At the ML-r²SCAN with HSE06's shift level, Al₁₉Te₉Se₇₂ glass (remark: a learned potential made the glass; this method failed a lab check) shows an estimated E_Tauc of 1.21 eV.
According to ML-r²SCAN with HSE06's shift, W₆₄Se₁₈S₁₈ glass (remark: a learned potential made the glass; this method failed a lab check) has an estimated E_Tauc of 2.41 eV.
At the ML-r²SCAN with HSE06's shift level, In₆₆As₇Se₂₇ glass (remark: a learned potential made the glass; this method failed a lab check) shows an estimated E_Tauc of 0.38 eV.
At the ML-r²SCAN with HSE06's shift level, amorphous Sn51In25Zn17Zr7 oxide (remark: a learned potential made the glass; this method failed a lab check) shows an estimated E_Tauc of 2.42 eV.
At the ML-r²SCAN with HSE06's shift level, amorphous Al90Ba10 oxide (remark: a learned potential made the glass; this method failed a lab check) shows an estimated E_Tauc of 5.65 eV.
According to ML-r²SCAN with HSE06's shift, 62.5ZnO·33.3GeO₂·4.2B₂O₃ glass (remark: a learned potential made the glass; this method failed a lab check) has an estimated E_Tauc of 3.22 eV.
At the ML-r²SCAN with HSE06's shift level, amorphous Ca46Ba31Si23 oxide (remark: a learned potential made the glass; this method failed a lab check) shows an estimated E_Tauc of 4.87 eV.
At the ML-r²SCAN with HSE06's shift level, 63HfO₂·37SrO glass (remark: a learned potential made the glass; this method failed a lab check) shows an estimated E_Tauc of 5.47 eV.
At the ML-r²SCAN with HSE06's shift level, amorphous Ge26Ga32Se42 (remark: a learned potential made the glass; this method failed a lab check) shows an estimated E_Tauc of 1.02 eV.
According to ML-r²SCAN with HSE06's shift, amorphous Sb43As28Se29 (remark: a learned potential made the glass; this method failed a lab check) has an estimated E_Tauc of 0.56 eV.
According to ML-r²SCAN with HSE06's shift, amorphous B51Fe33P16 oxynitride with 34% N (remark: a learned potential made the glass; this method failed a lab check) has an estimated E_Tauc of 4.00 eV.
At the ML-r²SCAN with HSE06's shift level, 94.7HfO₂·3.7Sc₂O₃·1.6Ta₂O₅ glass (remark: a learned potential made the glass; this method failed a lab check) shows an estimated E_Tauc of 5.33 eV.
At the ML-r²SCAN with HSE06's shift level, Ti₀.₆₃Lu₀.₃₇O₀.₇₂₆N₀.₇₂₆ glass (remark: a learned potential made the glass; this method failed a lab check) shows an estimated E_Tauc of 3.05 eV.
According to ML-r²SCAN with HSE06's shift, 68.4TiO₂·17.1Nb₂O₅·14.5Al₂O₃ glass (remark: a learned potential made the glass; this method failed a lab check) has an estimated E_Tauc of 4.12 eV.
According to ML-r²SCAN with HSE06's shift, amorphous Sb14Ag12As16Se58 (remark: a learned potential made the glass; this method failed a lab check) has an estimated E_Tauc of 1.21 eV.
According to ML-r²SCAN with HSE06's shift, 35.7Y₂O₃·45HfO₂·19.4Lu₂O₃ glass (remark: a learned potential made the glass; this method failed a lab check) has an estimated E_Tauc of 5.37 eV.